Machine-learning estimates, not calculations

According to ML-estimated r2SCAN+rVV10, a Fm$\bar{3}$m LaMg$_{3}$(110)/Pm$\bar{3}$n Nb$_{3}$Sn(110) stack has a work of separation of 2.8 J/m². At the ML-estimated r2SCAN+rVV10 level, Fd-3m YRh2(111) on Pnma Ni2Ge(001) shows a work of separation of 3.5 J/m². According to ML-estimated r2SCAN+rVV10, Fm-3m Ir(110) on Pm-3m UO3(100) (remark: this method failed a lab check: work of separation) has a work of separation of 1.4 J/m². According to ML-estimated r2SCAN+rVV10, a Fm$\bar{3}$m Pd(111)/Pm$\bar{3}$m NbIr$_{3}$(111) stack has a work of separation of 5 J/m². According to ML-estimated r2SCAN+rVV10, I4/mmm Hf3Te2(001) on F-43m BN(100) (remark: this method failed a lab check: work of separation) has a work of separation of 0.8 J/m². According to ML-estimated r2SCAN+rVV10, Be(0001) on LaOCl(001) (matlockite structure) (remark: this method failed a lab check: a work of adhesion's change between two substrates) has a work of separation of 0.3 J/m². According to ML-estimated r2SCAN+rVV10, Pm-3m RuAl(100) on Pa-3 PdAs2(110) has a work of separation of 4.2 J/m². At the ML-estimated r2SCAN+rVV10 level, P-6m2 WC(10-10) on Fm-3m AgCl(100) (remark: this method failed a lab check: work of separation) shows a work of separation of 1.1 J/m². At the ML-estimated r2SCAN+rVV10 level, I4/mcm Ta5Si3(101) on Pbca HfO2(011) (remark: this method failed a lab check: work of separation) shows a work of separation of 2.3 J/m². According to ML-estimated r2SCAN+rVV10, a P2$_{1}$/m TaSe$_{3}$(10$\bar{2}$)/Pm$\bar{3}$n Mo$_{3}$Si(100) stack has a work of separation of 2.2 J/m². According to ML-estimated r2SCAN+rVV10, a R$\bar{3}$m B(11$\bar{2}$0)/Pna2$_{1}$ BeSiN$_{2}$(010) stack has a work of separation of 3 J/m². At the ML-estimated r2SCAN+rVV10 level, the CuZn(110)/C40-structured NbSi$_{2}$(0001) interface (remark: this method has passed no lab check, and failed one on pairs that react) shows a work of separation of 3.1 J/m².